These calculated values have been blurred a little, so none is exact.

For the TaN–CdSe (0001̄) interface (remark: this method failed a lab check: a barrier's change between two contacts on one III–V crystal; this method failed a lab check: a barrier's change between two nitrides or other such compounds on Si or Ge), the approximate r2SCAN with HSE06 band edges p-type Schottky barrier height is 1.2 eV.
Approximate r2SCAN+rVV10 puts the separation work for In(101) on AlN(11−20) (wurtzite structure) (remark: this method failed its lab check) at about 1.10 J/m^2.
Approximate r2SCAN lowest energy found at a separation of 4.54 Å relative to the nearest-neighbor pair (charge state -2) for C on N's site next to Ca on Ga's site in wurtzite GaN (P63mc): about -1.09 eV.
Approximate r2SCAN (Ansatz, unrelaxed) predicts the E_seg (bulk → site) for a-Ti₀.₅₀Si₀.₅₀/Si (contact sample 19, dopant: B_Si, plane 3, site 1, NN: 4 Si) to be -0.4 eV.
The table lists the approximate r2SCAN shift of the VBO and CBO (Al₀.₂₅Ga₀.₇₅As − GaAs) for Bi incorporated on the As sublattice at the Al₀.₂₅Ga₀.₇₅As-on-GaAs(001) interface (at a coverage of 0.78 × 10¹⁴ atoms cm⁻²) as 0.0 eV.
Evaluating the grain boundary segregation energy per defect for a Σ13(510) Mo grain boundary with O and C at interstitial sites 1 and 3, respectively with approximate r2SCAN gives -1.79 eV.
System: cubic AuZn (110) on top of trigonal BiPO₄ (101̄0) (remark: this method failed a lab check: a barrier's change between two metals on one substrate); functional: approximate r2SCAN+rVV10 with HSE06 band edges; n-type Schottky barrier height: about 1.89 eV.
Evaluating the VBO (In₀.₅Al₀.₅P relative to In₀.₅Ga₀.₅P) for the interface of In₀.₅Al₀.₅P grown on (001) In₀.₅Ga₀.₅P with approximate r2SCAN gives -0.16 eV.
The value we adopt for the approximate HSE06 VBO (InAs relative to GaSb) of the interface of InAs on GaSb(001) is -0.35 eV.
In approximate HSE06, the association energy for neutral defects (positive means attraction) associated with the Al-vacancy pair (Al_Zr–V_O) in ordered Hf₀.₅Zr₀.₅O₂ (Pc, atomically ordered alloy) is about 3.58 eV.
The approximate HSE06 prediction for the association energy for EF at the CBM (positive means attraction) of Ga on Mg's site next to Li on Mg's site in MgO (Fm-3m) is about -0.40 eV.
With the approximate r2SCAN functional, the migration barrier for 3D diffusion for Alᵢ diffusion in MgO (magnesia) (q = +3) works out to about 1.7 eV.
For Clᵢ diffusion in Y₂O₃ (yttria) (Ia3̄, bixbyite, q = -1), we find the approximate r2SCAN migration barrier for 3D diffusion to be 2.16 eV.
Using approximate HSE06, we find that the metastable (1-/2-) level's depth below the conduction band minimum for W on Hf's site next to a vacancy of Zr in HfZrO4 (Pc, an ordered alloy) (remark: a level of W_Hf–v_Zr may be missing) is 4.5 eV.
The approximate r2SCAN prediction for the grain boundary segregation free energy of Mo in Ag at 850 K is 0.0 eV.
Within the approximate r2SCAN approximation, the lowest site segregation energy ΔE_seg for Ru solute in hcp Co at 450 K takes the value about -0.69 eV.
